Q: What does ML-r2SCAN meta-GGA give for Ba$_3$In$_4$Ge$_2$ (C2/m)?
A: The G-modulus is 26.5 GPa.